Estimates, from a fitted model

For each compound: ML-estimated fundamental gap [eV]; ML-estimated melting point [kelvins]; ML-estimated Debye temperature [K]; ML-estimated rigidity modulus [gigapascals]
SnMgCu₂Se₃S is 1.4 1112 248 21.3
Sc2Se3 is 1.5 1813 297 33.8
rhombohedral YFe₀.₉₉₅Ni₀.₀₀₅O₃ (R3c) is 2.1 2022 531 81
CuPr₂KSe₄ is 1.6 1411 217 23.4
H₂Zr₆O₁₃ is 5.1 2060 541 79
MgK₂Si₃Se₈ is 3.0 926 192 11.1
Cu₅As₂H₈C₂I₄O₄ is 2.1 669 176 8.5
CsBi0.98Sb0.02Te2 is 0.48 1018 143 14.1